{"compound": "ScLaN2", "space_group": "I-42d", "method": "ML-r²SCAN", "ε∞": 6.97}
{"compound": "SnP2O6 (tin(II) metaphosphate)", "space_group": "R-3", "method": "ML-r²SCAN", "ion-clamped dielectric constant (r²SCAN)": 2.99}
{"compound": "SnBeMg6Ba3P8", "space_group": "P-1", "method": "ML-r²SCAN", "ion-clamped dielectric constant (r²SCAN)": 7.87}
{"compound": "BaCd2(PO4)2", "space_group": "R-3", "method": "ML-r²SCAN", "ε∞": 3.14}
{"compound": "InAuBaS3", "space_group": "Cmcm", "method": "ML-r2SCAN and r2SCAN+rVV10", "ε∞": 7.15}
{"compound": "FeAl2ScN4", "space_group": "P4212", "method": "ML-r²SCAN", "ion-clamped dielectric constant (r²SCAN)": 7.59}
{"compound": "SnCrLaCaO6", "space_group": "Cm", "method": "ML-HSE06, on the structure from r2SCAN", "ε∞": 4.29}
{"compound": "LuSiO5B", "space_group": "P21/c", "method": "ML-HSE06", "ε∞": 2.97}
{"compound": "Mo2SrO7", "space_group": "Pa-3", "method": "ML-r²SCAN", "ε∞": 2.69}
{"compound": "RhK2F5", "space_group": "P4/mmm", "method": "ML-r²SCAN", "ε∞": 2.35}
{"compound": "Cd7ZnBe4S12", "space_group": "I-4", "method": "ML-r²SCAN", "ion-clamped dielectric constant (r²SCAN)": 5.37}
{"compound": "InScBa2S5", "space_group": "R3m", "method": "ML-r²SCAN", "ε∞": 5.63}
{"compound": "Sc4Li9K3Sb8", "space_group": "Ibca", "method": "ML-HSE06", "ε∞": 7.81}
{"compound": "La2LiNaSe4", "space_group": "P-3m1", "method": "ML-r²SCAN", "ion-clamped dielectric constant (r²SCAN)": 5.59}
{"compound": "Cd4SeS3", "space_group": "Pmn21", "method": "ML-r²SCAN", "ion-clamped dielectric constant (r²SCAN)": 5.63}
{"compound": "BaWO4 (barium tungstate)", "space_group": "P2/c", "method": "ML-r²SCAN", "ion-clamped dielectric constant (r²SCAN)": 3.63}
{"compound": "ZnZrCl6", "space_group": "P-31c", "method": "ML-r²SCAN", "ion-clamped dielectric constant (r²SCAN)": 3.45}
{"compound": "Ca2GaGeP", "space_group": "P21/m", "method": "ML-HSE06", "ε∞": 12.3}
{"compound": "Ge2N3H", "space_group": "P-3", "method": "ML-r²SCAN", "ε∞": 4.05}
{"compound": "V4SrCaN8", "space_group": "P-31m", "method": "ML-r²SCAN", "ion-clamped dielectric constant (r²SCAN)": 7.76}
{"compound": "Ba3GeO5", "space_group": "I4cm", "method": "ML-HSE06", "ε∞": 3.46}
{"compound": "WIn2O5", "space_group": "P21/c", "method": "ML-HSE06", "ε∞": 5.62}
{"compound": "Ca4Ge2Bi4Te11Se", "space_group": "I-43m", "method": "ML-HSE06", "ε∞": 16.0}
{"compound": "Sc2Ge2O7", "space_group": "C2/m", "method": "ML-r²SCAN", "ion-clamped dielectric constant (r²SCAN)": 3.57}